Approximate values: calculated results with some random noise added.

Going by approximate HSE06, the binding energy of the complex for neutral pair from neutral constituents (energy cost of separating the pair) for Mg replacing Hf neighboring W replacing Hf (MgHf–WHf) in HfZrO4 (HZO) (Pc, long-range-ordered alloy) (remark: the host may rearrange around Mg_Hf(0)) should be 5.69 eV.
[approximate HSE06] The binding energy of the complex for neutral pair from neutral constituents (energy cost of separating the pair) for S on As's site next to a vacancy of Ga in CuAu-I ordered InGaAs2 (P-4m2, an ordered alloy) (remark: S_As–v_Ga(0) may not be converged; v_Ga can rearrange into a lower defect) is about 0.90 eV.
We report the approximate HSE06 binding energy of the complex for neutral pair from neutral constituents (energy cost of separating the pair) for Zn replacing Ga neighboring a vacancy on the As sublattice (ZnGa–VAs) in CuAu-I ordered As2GaIn (long-range-ordered alloy) as about 1.59 eV.
Using approximate HSE06, we find that the binding energy of the complex for neutral pair from neutral constituents (energy cost of separating the pair) for Al replacing Ga neighboring the Ga self-interstitial (Al_Ga–Ga_i) in wurtzite gallium nitride (remark: the host may rearrange around Al_Ga–Ga_i(+1)) is about 0.5 eV.
For La replacing Zr neighboring Mg replacing Hf (LaZr–MgHf) in HfZrO4 (HZO) (Pc, long-range-ordered alloy) (remark: the host may rearrange around La_Zr–Mg_Hf(0); the host may rearrange around Mg_Hf(0)), approximate HSE06 gives the binding energy of the complex for neutral pair from neutral constituents (energy cost of separating the pair) as about 1.52 eV.
Based on approximate HSE06, the binding energy of the complex for neutral pair from neutral constituents (energy cost of separating the pair) for N replacing S neighboring Nb replacing W (NS–NbW) in 2H-tungsten disulfide is estimated at about 0.08 eV.
Density functional theory with approximate HSE06 puts the binding energy of the complex for neutral pair from neutral constituents (energy cost of separating the pair) for a Be-vacancy complex (BeC–VC) in C (carbon) (Fd-3m) at 5.3 eV.
If you need the binding energy of the complex for neutral pair from neutral constituents (energy cost of separating the pair) for Al replacing Mg neighboring a vacancy on the Mg sublattice (AlMg–VMg) in rock-salt magnesium oxide, approximate HSE06 gives 6.77 eV.
In the case of P replacing Si neighboring a vacancy on the Hf sublattice (PSi–VHf) in hafnon (hafnium silicate) (remark: P_Si–v_Hf can rearrange into a lower defect), the binding energy of the complex for neutral pair from neutral constituents (energy cost of separating the pair) from approximate HSE06 is about 5.22 eV.
The approximate HSE06 result for the binding energy of the complex for neutral pair from neutral constituents (energy cost of separating the pair) of Al replacing Ga neighboring Mg replacing Ga (AlGa–MgGa) in beta-gallium(III) oxide (C2/m) is about 0.3 eV.
For Li replacing Be neighboring interstitial H (Li_Be–H_i) in bromellite (beryllium oxide), we find the approximate HSE06 binding energy of the complex for neutral pair from neutral constituents (energy cost of separating the pair) to be about 6.54 eV.
With exchange and correlation described by approximate HSE06, the binding energy of the complex for neutral pair from neutral constituents (energy cost of separating the pair) for C replacing Si neighboring Ga replacing Si (CSi–GaSi) in low quartz (silica) is about 0.89 eV.
Checked the approximate HSE06 binding energy of the complex for neutral pair from neutral constituents (energy cost of separating the pair) for Ge replacing Y neighboring the O self-interstitial (Ge_Y–O_i) in bixbyite yttria and got 2.30 eV.
We consider F replacing C neighboring Mg replacing Si (FC–MgSi) in 4H-silicon carbide (P6_3mc), for which the approximate HSE06 binding energy of the complex for neutral pair from neutral constituents (energy cost of separating the pair) is 5.51 eV.
As for F replacing O neighboring interstitial H (F_O–H_i) in α-aluminum oxide, the binding energy of the complex for neutral pair from neutral constituents (energy cost of separating the pair) with approximate HSE06 comes out at about 3.9 eV.
In this work, the binding energy of the complex for neutral pair from neutral constituents (energy cost of separating the pair) for Ti replacing In neighboring a vacancy on the In sublattice (TiIn–VIn) in c-indium(III) oxide at the approximate HSE06 level is about 1.8 eV.
In the approximate HSE06 description of Al on Si's site next to P on Si's site in diamond cubic Si (Fd-3m), the binding energy of the complex for neutral pair from neutral constituents (energy cost of separating the pair) is about 1.18 eV.
